Approximate values: calculated results with some random noise added.

For a system consisting of Ti on Al's site next to Zr on Al's site in α-Al2O3 (R-3c), the approximate r2SCAN meta-GGA donor level (+1/0) above Ev is 4.7 eV.
Evaluating the relative energy (N-site substitution in the 6th GaN atomic layer vs. main interfacial site) for C in place of N at the interface of Al0.25Ga0.75N on GaN(0001) (2.85×10¹⁴ per cm²) with approximate r2SCAN meta-GGA gives about 0.02 eV.
Q: What is the approximate r2SCAN+rVV10 with HSE06 band edges conduction band step from LuVO₄ to NdPO₄ for the monazite NdPO₄(001)/tetragonal LuVO₄(100) interface (remark: 4f levels left out)? A: about 2.28 eV.
For Ti on Zr's site next to a vacancy of Zr in monoclinic ZrO2 (P21/c) (remark: the host may rearrange around Ti_Zr–v_Zr(-2); Ti_Zr–v_Zr can rearrange into a lower defect), we find the approximate HSE06 hybrid DFT transition level (-2/-4) above Ev to be about 1.79 eV.
